Surrogate-model predictions for known or invented materials:

When non-crystalline lanthanum oxynitride (LaO1.186N0.209) is calculated with ML-r²SCAN with HSE06's shift (remark: a learned potential made the glass; this method failed a lab check), the predicted E_Tauc is 3.09 eV.
When non-crystalline Se0.45Ge0.32Ga0.23 is calculated with ML-r²SCAN+rVV10 (remark: a learned potential made the glass), the E_form is -0.30 eV per atom.
We ran ML-r²SCAN+rVV10 on R-3m Sb(0001) on Cmcm TiSi2(001) (remark: this method failed a lab check) and found that its work of separation is 0.83 J/m^2.
We ran ML-r²SCAN on SrMgTe2O7 [Ama2] and found that its incompressibility is 91 GPa.